Surrogate-model predictions

BiAlO3 (11-20) [R3c]/LuNiSb (110) [F-43m] by surrogate r²SCAN+rVV10 → interface separation energy 2.02 J/m2